Surrogate-model predictions

We ran estimated HSE06 on Fe migration by the interstitial mechanism in HfO2 (space group P21/c) (monoclinic, charge 0) and found that its energy barrier for diffusion (excluding formation) is 2.35 eV.